Surrogate-model predictions

Compound  Method  Remark  Work of separation [J/m²]
cubic HfN(100)/hexagonal Tc(10-10) junction  ML-r²SCAN+rVV10  -  3.56
P21/m NbSe3(001) on Fm-3m Rb2Te(110)  ML-r²SCAN+rVV10  this method failed a lab check: work of separation  0.38
cubic LaPd3(100)/pyrite-type RuSe2(100) junction  ML-r²SCAN+rVV10  this method failed a lab check: work of separation  2.06
In(101) on Sc2Si2O7(110) (thortveitite structure)  ML-r²SCAN+rVV10  this method failed a lab check: a work of adhesion's change between two substrates  0.42
hexagonal Cr2AlC(0001)/tetragonal MoO2(001) junction  ML-r²SCAN+rVV10  -  3.23
Pm-3n Nb3Te(100) on P42/n Hf3Ge(110)  ML-r²SCAN+rVV10  -  4.09
marcasite-type NiSb2(010)/hexagonal TiSe(10-10) junction  ML-r²SCAN+rVV10  -  0.68
cubic Rb2S(111)/trigonal SrMg2Bi2(10-11) junction  ML-r²SCAN+rVV10  -  0.44
cubic AuZn(111)/β-WP2(111) junction  ML-r²SCAN+rVV10  -  2.05
tetragonal SrNb4O6(001)/orthorhombic CuTe(001) junction  ML-r²SCAN+rVV10  -  1.04
Fm-3m Co2MnGa(110) on C2/m Nb2Se(001)  ML-r²SCAN+rVV10  -  2.14
cubic NbC(100)/L12 ThRh3(110) junction  ML-r²SCAN+rVV10  -  3.44
cubic TbHg(100)/rhombohedral Bi4Se3(0001) junction  ML-r²SCAN+rVV10  -  3.16
orthorhombic Ti6Ge5(010)/bcc Mo(110) junction  ML-r²SCAN+rVV10  -  4.36
hexagonal FeSn(10-10)/β-Ta2N(0001) junction  ML-r²SCAN+rVV10  -  3.62
orthorhombic Co2Si(001)/fcc Al(100) junction  ML-r²SCAN+rVV10  -  3.5
hexagonal Ru(10-11)/rhombohedral RbNdS2(10-11) junction  ML-r²SCAN+rVV10  this method failed a lab check: work of separation  1.33
trigonal CaI2(0001)/cubic TlBr(110) junction  ML-r²SCAN+rVV10  -  0.21
cubic ZrRu(100)/tetragonal W5Si3(100) junction  ML-r²SCAN+rVV10  -  3.69
orthorhombic AlTaO4(010)/orthorhombic CsCuO(110) junction  ML-r²SCAN+rVV10  -  0.48
cubic Ni3Ge(111)/rhombohedral Al2O3(0001) junction  ML-r²SCAN+rVV10  this method failed a lab check: work of separation  1.15
tetragonal V3B2(110)/bcc Ta(110) junction  ML-r²SCAN+rVV10  -  6.19
tetragonal RbAgO(101)/foordite SnNb2O6(100) junction  ML-r²SCAN+rVV10  -  0.8
cubic ScSe(100)/fluorite-type PtIn2(111) junction  ML-r²SCAN+rVV10  -  1.12